Estimated by a model fitted to DFT

diamond cubic Si (space group Fd-3m), interstitial Cl next to interstitial Co | surrogate HSE06 | pairing energy for neutral pair from neutral constituents (positive means attraction): 0.93 eV
θ-aluminum oxide, Re diffusing interstitially, triply positive | ML-predicted r²SCAN | migration barrier: 1.44 eV
ordered Hf0.5Zr0.5O2 (space group Pc, monoclinic), nearest-neighbor Te(O)–Zn(Hf) pair, long-range-ordered alloy | ML-predicted HSE06 | pairing energy for Te(O)[4+] + Zn(Hf)[2-] ⇌ (Te(O)-Zn(Hf))[2+] (positive means attraction): 3.66 eV
monoclinic zirconium dioxide, nearest-neighbor Ba(Zr)–Ga(O) pair | ML-HSE06 | pairing energy for neutral pair from neutral constituents (positive means attraction): 4.3 eV
rhombohedral LaAlO3 (space group R-3c), Sr on La's site next to Ta on La's site | ML-predicted HSE06 (remark: shallow levels aren't counted) | (2+/+) level relative to the valence band maximum: 0.08 eV
4H-silicon carbide, nearest-neighbor I(C)–N(C) pair | surrogate HSE06 | pairing energy for I(C)[-] + N(C)[+] ⇌ (I(C)-N(C))[0] (positive means attraction): 0.8 eV
monoclinic hafnia (space group P21/c, monoclinic), nearest-neighbor Sn(Hf)–Mn(i) pair | ML-predicted HSE06 (remark: shallow levels aren't counted) | (4+/3+) level's depth below the conduction band minimum: 4.31 eV
α-quartz silicon dioxide, nearest-neighbor As(Si)–I(O) pair | ML-HSE06 | pairing energy for As(Si)[-] + I(O)[0] ⇌ (As(Si)-I(O))[-] (positive means attraction): 1.42 eV